TiGe2(001) [Fddd]/TaN(10-10) [P-62m] interface | ML-r2SCAN+rVV10 (remark: this method failed a lab check) | work of separation (WoS): 3.53 J/m2
NaI(100) [Fm-3m]/InS(010) [Pnnm] interface | ML-r2SCAN+rVV10 (remark: this method failed a lab check) | work of separation (WoS): 0.30 J/m2
Pmmn CuTe(001) on I-42d CuGaSe2(110) | ML-r2SCAN+rVV10 (remark: this method failed a lab check) | work of separation (WoS): 0.26 J/m2
I4/mmm In(110) on R3m BaTiO3(11-20) | ML-r2SCAN+rVV10 (remark: this method failed a lab check) | work of separation (WoS): 0.69 J/m2
TaSb2(20-1) [C2/m]/CaMg2Sb2(0001) [P-3m1] interface | ML-r2SCAN+rVV10 (remark: this method failed a lab check) | work of separation (WoS): 0.74 J/m2
NbPd3(001) [I4/mmm]/RbTmO2(10-14) [R-3m] interface | ML-r2SCAN+rVV10 (remark: this method failed a lab check) | work of separation (WoS): 1.40 J/m2
P63/mmc AgAlO2(10-10) on I4/m Hf5Te4(110) | ML-r2SCAN+rVV10 (remark: this method failed a lab check) | work of separation (WoS): 1.11 J/m2
TmAu(110) [Pm-3m]/YB6(111) [Pm-3m] interface | ML-r2SCAN+rVV10 (remark: this method failed a lab check) | work of separation (WoS): 2.15 J/m2
Ti2N(110) [P4_2/mnm]/LaVO4(011) [P2_1/c] interface | ML-r2SCAN+rVV10 (remark: this method failed a lab check) | work of separation (WoS): 2.66 J/m2
SrF2(111) [Fm-3m]/AlGaN2(100) [Pmc2_1] [wurtzite (11-20)] interface | ML-r2SCAN+rVV10 (remark: this method failed a lab check) | work of separation (WoS): 1.32 J/m2
CrSb(10-10) [P6_3/mmc]/BaTiO3(100) [Amm2] interface | ML-r2SCAN+rVV10 (remark: this method failed a lab check) | work of separation (WoS): 0.63 J/m2
AlAs(110) [F-43m]/SnO(001) [P4/nmm] interface | ML-r2SCAN+rVV10 (remark: this method failed a lab check) | work of separation (WoS): 0.42 J/m2